{"compound": "Cr2WSe6(0 0 1) surface", "space_group": "P42/mnm", "method": "ML-RPBE", "E_ads(H) from RPBE [eV]": 0.39}
{"compound": "HfN(100) contact to monolayer Sb2Te3", "method": "ML-r2SCAN+rVV10", "unrelaxed work of adhesion [J/m2]": 1.57}
{"compound": "Bi3AsTe6", "space_group": "Pm", "method": "ML-r2SCANh", "predicted electronic band gap [eV]": 0.91}
{"compound": "Y2Rh3Si", "space_group": "R-3m", "method": "ML-DFT (PBEsol)", "G [GPa]": 62}
{"compound": "IrAu6", "space_group": "Pnma", "method": "ML-HSE06 hybrid DFT", "predicted electronic band gap [eV]": 0.00}
{"compound": "RbYS4", "space_group": "P4/nbm", "system": "neutral missing Y atom (V_Y), Y-rich", "method": "ML-r2SCAN+rVV10", "E_f [eV]": 7.93}
{"compound": "CoMn2S4", "space_group": "C2/m", "method": "ML-r2SCAN meta-GGA", "E_f [eV/atom]": -0.75}
{"compound": "Y4GaBBi4", "space_group": "Pnma", "method": "ML-DD-r2SCANH with spin-orbit coupling", "predicted electronic band gap [eV]": 0.16}
{"compound": "InAs0.5625P0.4375/AlSb on InP(001)", "method": "ML-HSE06 with spin–orbit coupling", "remark": "this method failed a lab check", "VBO (InAs0.5625P0.4375 relative to AlSb) [eV]": -0.56}
{"compound": "interface between NbB2 and c-BN(001)", "method": "ML-r2SCAN meta-GGA", "interface energy E_int [J/m2]": 4.27}
{"compound": "amorphous As47Ge11Sb27Te15", "method": "ML-r2SCAN+D3", "remark": "a learned potential made the glass", "form. energy [eV/atom]": 0.06}
{"compound": "amorphous Si84Ca16 oxynitride with 7% N", "method": "ML-r2SCAN+rVV10", "remark": "a learned potential made the glass", "mass density [g/cm³]": 2.47}